According to ML-HSE06, Sc on Si's site in Sc2Si2O7 in C2/m (remark: further charges may be stable) has a trap level Et − Ev (-/0) of 1.09 eV.
At the ML-r²SCAN+rVV10 with HSE06 band edges level, Ho on Na's site in NaInSe2 in Pna21 (remark: further charges may be stable; 4f levels left out) shows a trap level Et − Ev (-/0) of 2.59 eV.
At the ML-r²SCAN with HSE06 band edges level, a substitutional Mg impurity at the Al site in beta-Ca3Al2N4 (remark: further charges may be stable) shows a trap level Et − Ev (-/0) of 0.63 eV.
According to ML-HSE06, Pd on Si's site in CaZrSi2O7 in C2 (remark: further charges may be stable) has a trap level Et − Ev (-/0) of 2.57 eV.